Task: estimate the ML-r2SCAN result for Ni3HfGe2(110) surface in C2/m, #12.
Answer: surface energy per unit area 1.82 J/m2

Q: What does ML-r2SCAN give for Mg12Hf5GeO24 in P2/m?
A: The ΔHf is -3.15 eV atom⁻¹.

Task: estimate the ML model of the study of adsorption in HSE06+D4 (starting from r2SCAN+rVV10's structures) result for CrMg4AgF12(001) surface in P2_12_12, #18.
Answer: HSE06-D4 adsorption energy of CO -1.03 eV

Q: What does ML-HSE06 give for Rb2KHCl2 in Pm, #6?
A: The predicted electronic band gap is 4.88 eV.

Task: estimate the ML-RPBE result for AlLi2B2(110) surface in Cmmm, #65.
Answer: DFT-RPBE adsorption energy E_ads of H -0.34 eV

Task: estimate the ML-r2SCAN result for ZnRaOSe in Pca2_1, #29.
Answer: ion-clamped dielectric constant 4.95

Task: estimate the ML-r2SCAN result for PuBeO3(210) surface in Pm-3m, #221.
Answer: ionization potential (IP) 4.99 eV

Task: estimate the ML-r2SCAN result for Ta7ZrLi4N12 in P3_112, #151.
Answer: unscreened plasma frequency 3.80 eV

Q: What does ML-r2SCAN give for Ag5Ni2Y4 in P2/m, #10?
A: The predicted electronic band gap is 0.00 eV.

Task: estimate the ML-HSE06 result for Ni3B7O13Cl in F-43c, #219.
Answer: ion-clamped dielectric constant 3.27

Task: estimate the ML-r2SCAN result for Ag5Pd2(110) surface in C2/c, #15.
Answer: H adsorption energy (r2SCAN) -0.22 eV

Task: estimate the ML-RPBE result for the (001) surface of SrMnFeC2 in I-4m2.
Answer: DFT-RPBE adsorption energy E_ads of C 3.05 eV

Q: What does ML-r2SCAN+rVV10 with HSE06 band edges give for Cd(0001) on top of polar orthorhombic hafnia-type HfO2(110)?
A: The n-SBH is 2.49 eV.

Task: estimate the ML model of the study of a defect (r2SCAN, against HSE06's band edges) result for interstitial Sn in InAlP2 in P-4m2 (remark: further charges may be stable).
Answer: E_f(defect) at EF = (EV + EC)/2 for the most favorable chemical potentials 3.97 eV

Task: estimate the ML-r2SCAN+U result for MnO2·H2O in C2/c, #15.
Answer: predicted electronic band gap 1.33 eV

Q: What does ML-r2SCAN give for a solid solution of lanthanum in iridium at a temperature of 800 K?
A: The free energy of grain boundary segregation is -2.19 eV.

Task: estimate the ML-r2SCAN+rVV10 result for the Ru(10-11)/WSi2N4 monolayer junction.
Answer: unrelaxed interfacial cleavage energy 0.61 J/m2

Q: What does ML-r2SCAN give for amorphous Bi94Si6 oxide (remark: a learned potential made the glass)?
A: The static relative permittivity εr is 25.1.

Task: estimate the ML-r2SCAN result for Bi2SrO6 in P-31m, #162 (remark: without LO-TO splitting).
Answer: maximum zone-center phonon frequency (no LO-TO splitting) 577 cm-1

Task: estimate the ML-r2SCAN+rVV10 with HSE06 band edges result for the CuInS2(110)/PbSe(110) heterojunction.
Answer: Ev(CuInS2) - Ev(PbSe) -0.34 eV

Task: estimate the ML-r2SCAN result for a TiNi3 contact on AlN(10-10).
Answer: interfacial energy 2.23 J/m2

Task: estimate the ML-HSE06 result for NiCoF6 in R-3.
Answer: ion-clamped dielectric constant 3.44

Q: What does ML-r2SCAN give for a neutral vacant Te site (Va_Te) in Zn3Cs2Te4 in Ibam, #72 (Te-rich regime)?
A: The defect formation energy is 2.81 eV.

Task: estimate the ML-r2SCAN result for AlMg2Pr(111) surface in P4/mmm, #123.
Answer: vacuum work function 3.53 eV

Q: What does ML-HSE06 give for Cd3Ba3Si6Sb4As8 in I-4, #82?
A: The modulus of elasticity in shear is 26.1 GPa.

Task: estimate the ML-r2SCAN+rVV10 result for NbMg2N2 in P-3m1, #164.
Answer: ΔHf -0.99 eV atom⁻¹

Q: What does ML-r2SCAN+rVV10 give for ordered AgHoTe1.5S0.5 in C2, #5 (T/K = 300)?
A: The lattice contribution to thermal conductivity in the isotopically pure limit is 0.67 W/m-K.

Q: What does ML-r2SCAN give for Mo6Ga2KN9 in P-6, #174?
A: The ΔHf is -0.47 eV atom⁻¹.

Task: estimate the ML-r2SCAN result for Sn4AgCo4Zn3 in P4/mmm, #123.
Answer: B0 100 GPa

Task: estimate the ML model of the study of adsorption in HSE06+D4 (starting from r2SCAN's structures) result for the (001) surface of Na2Fe(CO3)(PO4) in P-1.
Answer: E_ads(N) from HSE06+D4 2.86 eV

Q: What does ML-r2SCAN give for Sr3Y6Cd3Ga6Rh2 in P1?
A: The unscreened plasma frequency is 1.99 eV.

Task: estimate the ML-HSE06 result for Ti4TaPa3K8O24 in P4/mmm, #123.
Answer: predicted electronic band gap 0.69 eV